Estimates from a network trained on simulations for materials that may not exist.

Pd2IrAl3 (space group R-3m) by ML-DFT-r2SCAN => C12 149 GPa